Values estimated by a neural network (not first-principles results).

- CuPd(110) on CdF2(110) (fluorite structure): ML-r²SCAN+rVV10 interfacial separation 2.2 angstrom
- CoAl(110) coating on ReB2(10−10): ML-r²SCAN+rVV10 interfacial separation 1.9 angstrom
- Pt(001) coating on BaF2(110): ML-r²SCAN+rVV10 interfacial separation 2.4 angstrom
- Pb(111) coating on Li2CO3(001): ML-r²SCAN+rVV10 interfacial separation 3.2 angstrom
- Ce(001) coating on Zr-terminated ZrB2(0001): ML-r²SCAN+rVV10 interfacial separation 2.9 angstrom
- TiAl(101) coating on OsO2(110): ML-r²SCAN+rVV10 interfacial separation 0.9 angstrom
- Cu(111) coating on TiN(001): ML-r²SCAN+rVV10 interfacial separation 2.4 angstrom
- In(101) on Y2O3(110) (bixbyite structure): ML-r²SCAN+rVV10 interfacial separation 2.5 angstrom
- Rh(001) coating on TiAl-terminated Ti3AlN(001): ML-r²SCAN+rVV10 interfacial separation 1.9 angstrom
- Pd(001) coating on rutile-structured GeO2(110): ML-r²SCAN+rVV10 interfacial separation 1.8 angstrom
- Tl(0001) coating on LaAlO3(10−10): ML-r²SCAN+rVV10 interfacial separation 2.3 angstrom
- Pt(001) coating on ε-TaN-structured TaN(11−20): ML-r²SCAN+rVV10 interfacial separation 1.8 angstrom
- Re(0001) coating on PdSi(111): ML-r²SCAN+rVV10 interfacial separation 1.9 angstrom
- Sb(0001) on BeAl2O4(101) (olivine structure): ML-r²SCAN+rVV10 interfacial separation 2.1 angstrom
- CoAl(110) coating on TiC(001): ML-r²SCAN+rVV10 interfacial separation 1.7 angstrom
- K(110) on SiO2(111) (α-cristobalite structure): ML-r²SCAN+rVV10 interfacial separation 1.5 angstrom
- CuZn(110) coating on LaInO3(010): ML-r²SCAN+rVV10 interfacial separation 1.7 angstrom
- Ca(111) on K-ended KMgF3(001) (cubic perovskite structure): ML-r²SCAN+rVV10 interfacial separation 2.8 angstrom
- Ni(111) coating on HfSi(210): ML-r²SCAN+rVV10 interfacial separation 1.7 angstrom
- Sn(100) on Ni2Si(101) (Co2Si structure): ML-r²SCAN+rVV10 interfacial separation 1.9 angstrom
- Al(001) coating on bixbyite-structured In2O3(110): ML-r²SCAN+rVV10 interfacial separation 1.6 angstrom
- Li(110) on Ga2O3(100) (β-gallia structure): ML-r²SCAN+rVV10 interfacial separation 1.4 angstrom
- CoAl(110) coating on SrO(001): ML-r²SCAN+rVV10 interfacial separation 2.6 angstrom
- Zn(0001) coating on Al-terminated V2AlC(0001): ML-r²SCAN+rVV10 interfacial separation 2.4 angstrom
- Pd(001) coating on Sn-terminated SrSnO3(010): ML-r²SCAN+rVV10 interfacial separation 1.9 angstrom
- Mo(110) on Ni2Si(210) (Co2Si structure): ML-r²SCAN+rVV10 interfacial separation 1.9 angstrom
- CuPd(110) coating on SnO2(100): ML-r²SCAN+rVV10 interfacial separation 1.6 angstrom
- Cu3Au(111) coating on YF3(001): ML-r²SCAN+rVV10 interfacial separation 2.2 angstrom
- Sb(0001) coating on tetragonal zirconia-structured ZrO2(101): ML-r²SCAN+rVV10 interfacial separation 2.7 angstrom
- Ir(001) coating on VC(110): ML-r²SCAN+rVV10 interfacial separation 1.6 angstrom
- TiAl(101) on SiO2(101) (α-cristobalite structure): ML-r²SCAN+rVV10 interfacial separation 2.3 angstrom
- In(101) coating on PtCoO2(11−20): ML-r²SCAN+rVV10 interfacial separation 2.0 angstrom